ML-r2SCAN+rVV10 gives calcium(111)/magnesium fluoride (110) (rutile type) (remark: this method failed a lab check) a work of adhesion Wad (at most 2γ_metal) of 0.72 J/m2.
ML-r2SCAN predicts that Li4Al8NiRh (No. 22) has a N(EF) of 0.279 per eV per atom.
ML-r2SCAN gives CuGa14TaN16 (No. 25) a wavenumber of the most intense infrared band of 525 cm⁻¹.
ML-r2SCAN predicts that YTaAl (No. 129) has a lowest free-carrier plasma energy of 1.46 eV.